Surrogate-model predictions

{"formula": "cubic MgAu(111) covered by hexagonal AuSn(10-11)", "xc": "estimated r2SCAN+rVV10", "work of separation W_sep [J m⁻²]": 1.9}
{"formula": "orthorhombic Ag3Sn(100) covered by Cu3Au-type VIr3(111)", "xc": "estimated r2SCAN+rVV10", "work of separation W_sep [J m⁻²]": 2.8}
{"formula": "body-centered cubic Na(110) covered by hexagonal NiSb(10-11)", "xc": "estimated r2SCAN+rVV10", "work of separation W_sep [J m⁻²]": 1.4}
{"formula": "orthorhombic Ag3Sn(100) covered by γ-Ni(111)", "xc": "estimated r2SCAN+rVV10", "work of separation W_sep [J m⁻²]": 2.7}
{"formula": "Pm-3m YAg(111) on Fm-3m Pt(111)", "xc": "estimated r2SCAN+rVV10", "work of separation W_sep [J m⁻²]": 3.9}
{"formula": "Pnma Pt2Ge3(001) on Im-3m Nb(110)", "xc": "estimated r2SCAN+rVV10", "work of separation W_sep [J m⁻²]": 3.6}
{"formula": "tetragonal TiAl(101) covered by hexagonal YSi2(10-10)", "xc": "estimated r2SCAN+rVV10", "work of separation W_sep [J m⁻²]": 2.6}
{"formula": "cubic Mo3Ge(100) covered by cubic YSe(100)", "xc": "estimated r2SCAN+rVV10", "work of separation W_sep [J m⁻²]": 2.1}
{"formula": "face-centered cubic Pd(111) covered by GdFeO3-type SrRuO3(100)", "xc": "estimated r2SCAN+rVV10", "work of separation W_sep [J m⁻²]": 2.3}
{"formula": "half-Heusler YPtSb(110) covered by hexagonal Zn(10-10)", "xc": "estimated r2SCAN+rVV10", "remark": "this method failed a lab check: work of separation", "work of separation W_sep [J m⁻²]": 1.5}
{"formula": "CuZn(110)/TiC(110)", "xc": "estimated r2SCAN+rVV10", "remark": "this method has passed no lab check, and failed one on pairs that react", "work of separation W_sep [J m⁻²]": 3.3}
{"formula": "columbite-type MgNb2O6(100) covered by fcc Cu(110)", "xc": "estimated r2SCAN+rVV10", "remark": "this method failed a lab check: work of separation", "work of separation W_sep [J m⁻²]": 1.2}